Estimated by a model fitted to DFT

a film of Li2CeP2 (0001) (P-3m1) on Al2O3 (0001) (R-3c) was studied in surrogate r2SCAN+rVV10, where its work of separation equals 1.46 J/m².
Within surrogate r2SCAN+rVV10, a film of Dy (10-10) (P6_3/mmc) on Ti3Se4 (11-20) (P6_3/m) is found to have a work of separation of 1.97 J/m².
a film of Al (111) (Fm-3m) on HoTl (100) (Pm-3m) was studied in surrogate r2SCAN+rVV10, where its work of separation equals 2.25 J/m².
Within surrogate r2SCAN+rVV10, a film of VB (001) (Cmcm) on Xe (111) (Fm-3m) (remark: this method failed a lab check: work of separation) is found to have a work of separation of 0.26 J/m².
a film of RuAl2 (001) (Fddd) on BaTiO3 (11-20) (R3m) was studied in surrogate r2SCAN+rVV10, where its work of separation equals 1.17 J/m².
La(001) on ScB2(10−11) (aluminium diboride structure) was studied in surrogate r2SCAN+rVV10 (remark: this method has passed no lab check, and failed one on pairs that react), where its work of separation equals 2.18 J/m².
a film of Co2MnSi (211) (Fm-3m) on Au (100) (Fm-3m) was studied in surrogate r2SCAN+rVV10, where its work of separation equals 2.98 J/m².
a film of Hf5Si3 (10-10) (P6_3/mcm) on La2Zr2O7 (110) (Fd-3m) was studied in surrogate r2SCAN+rVV10 (remark: this method failed a lab check: work of separation), where its work of separation equals 1.48 J/m².
the Tl (0001)/polar orthorhombic hafnia-structured HfO2 (100) interface was studied in surrogate r2SCAN+rVV10 (remark: this method failed a lab check: a work of adhesion's change between two substrates), where its work of separation equals 0.54 J/m².
Within surrogate r2SCAN+rVV10, I4/mmm Ca4Sb2O(001) on Pa-3 MgSe2(100) is found to have a work of separation of 0.71 J/m².
Within surrogate r2SCAN+rVV10, Pm-3m PrB6(111) on P-3m1 CaI2(0001) (remark: this method failed a lab check: work of separation) is found to have a work of separation of 0.24 J/m².
a film of Au (100) (Fm-3m) on SiGe (110) (F-43m) was studied in surrogate r2SCAN+rVV10 (remark: this method failed a lab check: work of separation), where its work of separation equals 2.33 J/m².